ML-DFT-r2SCAN predicts that orthorhombic MgGeP24C4 (Imm2) (temperature: 300) has an average LTC at 300 K excluding isotope scattering, from r2SCAN Boltzmann transport calculations of 8.3 W m-1 K-1. ML-DFT-r2SCAN predicts that Ca7Sn16IrO32 (P1) has an average LTC at 300 K excluding isotope scattering, from r2SCAN Boltzmann transport calculations of 2.61 W m-1 K-1. ML-DFT-r2SCAN predicts that triclinic Ti7V(CO3)16 (P-1) (300 K) has an isotopically pure lattice thermal conductivity of 2.41 W m-1 K-1. ML-r2SCAN+rVV10 predicts that monoclinic Mo2SeS3 (P2_1/m) (300 K) has an isotopically pure lattice thermal conductivity of 49 W m-1 K-1. ML-DFT-r2SCAN gives rhombohedral CdInAsS (R3m) (temperature: 300) an average LTC at 300 K excluding isotope scattering, from r2SCAN Boltzmann transport calculations of 13.5 W m-1 K-1. ML-DFT-r2SCAN gives Ba31YO31N (R3m) (at 300 K) an isotopically pure lattice thermal conductivity of 1.49 W m-1 K-1. ML-DFT-r2SCAN gives triclinic Na2HgGeS4 (P-1) an average LTC at 300 K excluding isotope scattering, from r2SCAN Boltzmann transport calculations of 0.56 W m-1 K-1. ML-DFT-r2SCAN gives trigonal KYHf2Te2O12 (P-3) (300 K) an isotopically pure lattice thermal conductivity of 3.4 W m-1 K-1.